Machine-learning estimates, not calculations

{"compound": "hexagonal AuSn(10-10) covered by tetragonal niobium phosphide (001)", "method": "surrogate r2SCAN+rVV10", "separation work [J m⁻²]": 2.9}
{"compound": "tetragonal tantalum dioxide (100) covered by hexagonal tungsten carbide (10-10)", "method": "surrogate r2SCAN+rVV10", "separation work [J m⁻²]": 2.1}
{"compound": "tetragonal zinc cyanamide (110) covered by hexagonal ruthenium(10-10)", "method": "surrogate r2SCAN+rVV10", "remark": "this method failed a lab check: work of separation", "separation work [J m⁻²]": 1.3}
{"compound": "tetragonal strontium molybdate (001) covered by cubic Cu3Au(100)", "method": "surrogate r2SCAN+rVV10", "remark": "this method failed a lab check: work of separation", "separation work [J m⁻²]": 0.9}
{"compound": "cubic indium phosphide (110) covered by L21 Co2MnAl(100)", "method": "surrogate r2SCAN+rVV10", "remark": "this method failed a lab check: work of separation", "separation work [J m⁻²]": 2.4}
{"compound": "I41md TaP(001) on Fm-3m Pd(111)", "method": "surrogate r2SCAN+rVV10", "separation work [J m⁻²]": 5.7}
{"compound": "cubic gallium phosphide (110) covered by δ-ZnCl2(010)", "method": "surrogate r2SCAN+rVV10", "separation work [J m⁻²]": 0.6}
{"compound": "cubic rubidium hexachloroplatinate (100) covered by cubic holmium monotelluride (100)", "method": "surrogate r2SCAN+rVV10", "remark": "this method failed a lab check: work of separation", "separation work [J m⁻²]": 0.5}